Estimated by a model fitted to DFT

We ran surrogate r2SCAN+rVV10 on a cubic CuCl(110)/orthorhombic AlInN2(100) [wurtzite (11-20)] stack and found that its separation work is 1.11 J m⁻². When P63mc CdS(0001)A on P63mc CuI(10-10) is calculated with surrogate r2SCAN+rVV10, the separation work is 0.48 J m⁻². We ran surrogate r2SCAN+rVV10 on a NaCl-type ThGe(100)/orthorhombic Cr3C2(001) stack and found that its separation work is 3.11 J m⁻². When a sulvanite-type Cu3VSe4(100)/half-Heusler VFeSb(100) stack is calculated with surrogate r2SCAN+rVV10, the separation work is 1.9 J m⁻². When C2 Ni5Ge3(110) on P4/mmm CoPt(001) is calculated with surrogate r2SCAN+rVV10, the separation work is 3.8 J m⁻². We ran surrogate r2SCAN+rVV10 on Pd(111)/ZrN(001) (remark: this method has passed no lab check, and failed one on pairs that react) and found that its ideal work of separation (W_sep) is 3.63 J m⁻². When Pnma Ni3B(010) on P-6m2 GaSe(0001) is calculated with surrogate r2SCAN+rVV10 (remark: this method failed a lab check: work of separation), the separation work is 1.3 J m⁻². When a hexagonal Be(10-11)/hexagonal Ru(10-10) stack is calculated with surrogate r2SCAN+rVV10, the separation work is 5.1 J m⁻². When a tetragonal YB4(100)/bcc Na(110) stack is calculated with surrogate r2SCAN+rVV10, the separation work is 1.4 J m⁻². We ran surrogate r2SCAN+rVV10 on a bcc Mo(110)/tetragonal Ta5Ge3(110) stack and found that its separation work is 5.15 J m⁻². We ran surrogate r2SCAN+rVV10 on Pnma SrZnO2(001) on Cmc21 Ge2ON2(100) and found that its separation work is 3.1 J m⁻². When a cubic Dy2O3(110)/rock-salt LiI(110) stack is calculated with surrogate r2SCAN+rVV10, the separation work is 0.69 J m⁻². We ran surrogate r2SCAN+rVV10 on a D03 Fe3Si(111)/hexagonal WC(10-10) stack and found that its separation work is 4.77 J m⁻². When Ir(001)/ScPO4(100) is calculated with surrogate r2SCAN+rVV10 (remark: this method failed a lab check: a work of adhesion's change between two substrates), the ideal work of separation (W_sep) is 0.94 J m⁻². We ran surrogate r2SCAN+rVV10 on a cubic YIr2(100)/hexagonal AuSn(0001) stack and found that its separation work is 3.29 J m⁻². When a cubic PbS(100)/cubic GaSb(100) stack is calculated with surrogate r2SCAN+rVV10, the separation work is 0.72 J m⁻². We ran surrogate r2SCAN+rVV10 on Li(110)/LaInO3(100) (remark: this method failed a lab check: a work of adhesion's change between two substrates) and found that its ideal work of separation (W_sep) is 1.97 J m⁻². We ran surrogate r2SCAN+rVV10 on a tetragonal AlGaAs2(100) [zincblende (110)]/orthorhombic Ba2ZnAs2(010) stack and found that its separation work is 0.61 J m⁻². We ran surrogate r2SCAN+rVV10 on Pnma TiB(001) on Pnma Co2Si(001) and found that its separation work is 4.69 J m⁻². When a rhombohedral PdCoO2(0001)/hexagonal Al5C3N(0001) stack is calculated with surrogate r2SCAN+rVV10 (remark: this method failed a lab check: work of separation), the separation work is 3.38 J m⁻². We ran surrogate r2SCAN+rVV10 on a cubic NaCl(100)/rhombohedral Bi2Te2Se(0001) stack and found that its separation work is 0.23 J m⁻². When a hexagonal Ta3AlC2(0001)/hexagonal ScTe(10-10) stack is calculated with surrogate r2SCAN+rVV10, the separation work is 1.6 J m⁻². We ran surrogate r2SCAN+rVV10 on P42/nmc HfO2(101) on Pmmm KAuO2(011) and found that its separation work is 1.08 J m⁻². We ran surrogate r2SCAN+rVV10 on a cubic RbAu(110)/tetragonal Th2N2Te(103) stack and found that its separation work is 0.66 J m⁻².